Predictions of a model fitted to DFT for possibly hypothetical materials:

ML-DFT (r2SCAN) run on La3Y3Hf2Zr2Zn6 (Pmm2) finished: 66 component of the elastic stiffness tensor in Voigt notation = 46.1 GPa